Values estimated by a neural network (not simulated directly)

We ran ML-GW (G₀W₀@HSE06) on Cd4GeSe6 (space group #9) and found that its predicted energy band gap is 2.06 eV.